Machine-learning estimates, not calculations

* cubic Sc2O3 (Ia-3), interstitial palladium diffusion, bixbyite, +2 charge state: estimated HSE06 migration barrier 1.88 eV
* m-ZrO2, oxygen–manganese defect pair (O_i–Mn_i): ML-estimated HSE06 binding energy of the complex (Mn_i^{+4} + O_i^{0} ⇌ (Mn_i–O_i)^{+4}, positive means attraction) 0.31 eV
* β-Ga2O3 (C2/m), W on Ga's site next to a vacancy of O: ML-predicted HSE06 binding energy of the complex (W_Ga^{+2} + V_O^{+2} ⇌ (W_Ga–V_O)^{+4}, positive means attraction) -1.2 eV
* zinc-blende SiGe (F-43m), oxygen–iron defect pair (OGe–FeGe), ordered alloy structure: ML-HSE06 binding energy of the complex (Fe_Ge^{0} + O_Ge^{-2} ⇌ (Fe_Ge–O_Ge)^{-2}, positive means attraction) 0.66 eV
* bixbyite Y2O3, sodium–zinc defect pair (Na_i–Zn_Y): ML-estimated HSE06 binding energy of the complex (Zn_Y^{-1} + Na_i^{+1} ⇌ (Zn_Y–Na_i)^{0}, positive means attraction) 0.92 eV
* monoclinic HfO2 (P21/c), nitrogen–rhenium defect pair (N_i–Re_Hf): ML-estimated HSE06 binding energy of the complex (Re_Hf^{+1} + N_i^{-1} ⇌ (Re_Hf–N_i)^{0}, positive means attraction) 0.94 eV
* monoclinic HfZrO4 (Pc), vacancy–iron defect pair (VZr–FeHf), ordered alloy structure: ML-estimated HSE06 binding energy of the complex (Fe_Hf^{-1} + V_Zr^{-2} ⇌ (Fe_Hf–V_Zr)^{-3}, positive means attraction) 0.11 eV
* rutile SnO2 (P42/mnm), Cd on Sn's site next to interstitial N: estimated HSE06 (remark: shallow levels aren't counted) (+1/+2) defect level above the top of the valence band 0.01 eV
* wurtzite AlN (P63mc), P on N's site next to Zn on Al's site: ML-predicted HSE06 binding energy of the complex (P_N^{+2} + Zn_Al^{0} ⇌ (P_N–Zn_Al)^{+2}, positive means attraction) 2.01 eV
* zinc-blende InP, nitrogen–arsenic defect pair (NP–AsIn): estimated HSE06 binding energy of the complex (As_In^{+2} + N_P^{0} ⇌ (As_In–N_P)^{+2}, positive means attraction) -0.08 eV
* quartz (SiO2) (P3221), hydrogen–vacancy defect pair (H_i–V_Si): ML-HSE06 binding energy of the complex (Fermi energy at the conduction band edge, positive means attraction) -0.06 eV
* monoclinic Al2O3 (C2/m), interstitial copper diffusion, θ-phase, neutral: estimated r²SCAN migration barrier 0.12 eV